# Neural-network predictions for known or invented materials (not calculations)

Formula & Symmetry & Functional & Result \\
\hline
TiHSeS & R3m, rhombohedral & ML-r2SCAN+rVV10 shifted to the HSE06 gap & RI at 589 nm (along c) 3.29 \\
ZnCo$_2$O$_6$ & P$\bar{1}$, triclinic & ML-DFT-r2SCAN & B/G ratio 2.08 \\
Ta$_2$P$_5$O$_{15}$ & P2/c, monoclinic & ML-r2SCAN+U & ⟨ω$_{ph}$⟩ 501 cm⁻¹ \\
NpFe3Ni3SnP6 & P4/mmm & ML-DFT-r2SCAN & σ$_{abs}$/V for a small spherical nanoparticle in water at λ = 400–700 nm 13.6 μm²/μm³ \\
Zr$_3$Ga$_6$Pt$_8$Au$_{16}$ & P$\bar{3}$m1, trigonal & ML-DFT-r2SCAN & interband part of Im ε(ω) at a photon energy of 1 eV 40.8 \\
Hf$_3$Zn$_5$Co$_4$Pd$_2$ & P$\bar{3}$m1, trigonal & ML-DFT-r2SCAN & interband ε$_2$ averaged over 800–2500 nm 42.4 \\
BaCo2(AsO4)2 & P-1 & ML-r2SCAN+U & stiffness matrix element C$_{44}$ 33.1 GPa \\
Hg$_2$MgS$_3$ & P3m1, trigonal & ML-DFT-r2SCAN & stiffness matrix element C$_{13}$ 45 GPa \\
WMnGa5 & Cmmm & ML-DFT-r2SCAN & volumetric mass density 8.69 g/cm³ \\
Nb2MnRh9 & P4/mmm & ML-DFT-r2SCAN & ρλ along the worst axis 13.8 ×10⁻¹⁶ Ω m² \\
P63/m Ba4Ta2O9(10-12) on Pm-3m BaSnO3(110) & - & ML-r2SCAN+rVV10 & shortest nearest-neighbour distance across the interface 2.14 Å \\